Estimated by a model fitted to DFT

At the ML-estimated r2SCAN+rVV10 level, tetragonal CuInSe2(110) on orthorhombic Au2O3(110) shows a separation work of 2.08 J/m^2.
According to ML-estimated r2SCAN+rVV10, tetragonal Ti2N(210) on rhombohedral Sb2Te2Se(0001) (remark: this method failed a lab check: work of separation) has a separation work of 2.39 J/m^2.